Rough figures, taken from calculations and perturbed at random

At the approximate HSE06 level, a C vacancy beside Ti replacing a Si atom in 4H-SiC shows a transition level below conduction band (+1/0) of 1.49 eV. At the approximate HSE06 level, Sc at a site normally held by Hf and the Ca-on-Hf substitution on neighbouring sites in monoclinic HfO2 (remark: the host may rearrange around Ca_Hf–Sc_Hf(0); the host may rearrange around Ca_Hf–Sc_Hf(-1)) shows a 0/-1 thermodynamic level (from VBM) of 0.59 eV. At the approximate HSE06 level, magnesium replacing a gallium atom next to tin in place of one gallium atom in β-Ga2O3 shows a binding energy (positive if they attract) (between neutral defects) of 3.84 eV.